ML estimates for known or invented materials (not first-principles results).

When the Al_Ti–Ti_Al double antisite in monoclinic Hf₂Ta₃Ti₅Al₅N₅ (space group P2₁) (charge: 0) is calculated with ML-r²SCAN, the formation energy of a close antisite pair is 1.99 eV.

When the Si_Te–Te_Si double antisite in rhombohedral Y₈SiTe₃S₃ (space group R3̄m) (charge: 0) is calculated with ML-r²SCAN+rVV10, the formation energy of a close antisite pair is 0.36 eV.

We ran ML-r²SCAN on Pt and Ir on each other's sites in IrPt3 (space group Pmmm) (charge: 0) and found that its formation energy of a close antisite pair is -0.04 eV.

When Ca and Y on each other's sites in CaY2S4 (space group Pnma) (charge: 0) is calculated with ML-r²SCAN, the formation energy of a close antisite pair is 0.68 eV.

When Ag and Ge on each other's sites in Ca6Ge2Ag (space group Immm) (charge: 0) is calculated with ML-r²SCAN, the formation energy of a close antisite pair is 0.43 eV.

When the Se_Mn–Mn_Se double antisite in monoclinic MnSb₂Se₄ (space group C2/m) (charge: 0) is calculated with ML-r²SCAN+rVV10, the formation energy of a close antisite pair is 2.38 eV.

We ran ML-r²SCAN on the Pt_Co–Co_Pt double antisite in orthorhombic CoPt (space group Pmma) (charge: 0) and found that its formation energy of a close antisite pair is 0.65 eV.

When the Zn_Sr–Sr_Zn double antisite in tetragonal Zn₃SrTi₄O₁₂ (space group I4mm) (charge: 0) is calculated with ML-r²SCAN, the formation energy of a close antisite pair is 2.11 eV.

We ran ML-r²SCAN+rVV10 on the Cr_S–S_Cr double antisite in orthorhombic CuCrS₂ (space group Pna2₁) (charge: 0) and found that its formation energy of a close antisite pair is 5.60 eV.

We ran ML-r²SCAN on the Cu_Cr–Cr_Cu double antisite in 2H delafossite CuCrO₂ (charge: 0) and found that its formation energy of a close antisite pair is 3.49 eV.

When the B_Ni–Ni_B double antisite in tetragonal YNi₂B₂N (space group I4/mmm) (charge: 0) is calculated with ML-r²SCAN, the formation energy of a close antisite pair is 2.46 eV.

We ran ML-r²SCAN on paired Co-on-V and V-on-Co antisites in rhombohedral GeCo₄VS₈ (space group R3m) (charge: 0) and found that its formation energy of a close antisite pair is 0.18 eV.